crystalline Hf$_3$AlN$_4$/ZrO$_2$ / ML-r2SCAN meta-GGA (remark: a learned potential made the glass; this method failed a lab check) / eWF: 4.07 eV
Al$_{0.0625}$Ga$_{0.9375}$P/Si$_{0.34375}$Ge$_{0.65625}$ interface on Ge(110) / ML-HSE06 + SOC (remark: this method failed a lab check) / conduction-band edge of Si$_{0.34375}$Ge$_{0.65625}$ above that of Al$_{0.0625}$Ga$_{0.9375}$P: -0.15 eV
orthorhombic AlGaN$_2$(010) [wurtzite (10-10)]/zircon-type CaCrO$_4$(100) heterointerface / ML-r²SCAN+rVV10 with HSE06 band edges / valence-band edge of AlGaN$_2$ above that of CaCrO$_4$: 1.96 eV
MgAlNb$_4$N$_8$ (F$\bar{4}$3m) / ML-r2SCAN meta-GGA / enthalpy of formation: -1.14 eV atom⁻¹
MgZn$_7$Al$_4$Ti$_8$Ta$_4$O$_{40}$ (001) surface (P2) / ML-r2SCAN meta-GGA / specific surface energy: 1.17 J m⁻²
In(101) on antifluorite-structured Na$_2$O(111) / ML-r²SCAN+rVV10 with HSE06 band edges / n-type Schottky barrier: 1.45 eV
Na4AsP3S12 (Pnma) / ML-r2SCAN meta-GGA / CBM effective mass: 2.77 mₑ
LiMgAlF6 (P63/m), at 300 K / ML-r2SCAN meta-GGA / isotopically pure κ$_{ph}$: 6.3 W/m·K
TaSi$_4$Pb (111) surface (F$\bar{4}$3m) / ML-RPBE / H adsorption energy (RPBE): -0.25 eV
Cs$_3$RbHfO$_4$ (001) surface (P2$_1$/c) / ML-r2SCAN meta-GGA / ionization potential: 2.95 eV
film of C15 NdMg$_2$(110) on cubic LuNiSb(110) / ML-r²SCAN+rVV10 with HSE06 band edges (remark: this method failed a lab check; 4f levels left out) / n-type Schottky barrier: 0.27 eV
C$_4$H$_8$MnN$_2$O$_6$ (C2/c) / ML-HSE06 hybrid DFT / optical permittivity ε$_{opt}$: 2.38
Na$_2$V$_3$Bi$_3$O$_{16}$ (P$\bar{1}$) / ML-r2SCAN meta-GGA / m$_h$: 9.0 mₑ
amorphous Al$_{12.3}$Si$_{11.9}$Ta$_{10.9}$O$_{55.8}$N$_{9.1}$ / ML-HSE06 hybrid DFT (remark: a learned potential made the glass) / estimated gap with tail states: 3.99 eV
Re$_3$Ge$_7$ (Im$\bar{3}$m) / ML-r2SCAN meta-GGA / shear modulus G: 73 GPa
HfZrGe2Sb2 (P4mm), (110) surface / ML-r2SCAN meta-GGA / specific surface energy: 1.19 J m⁻²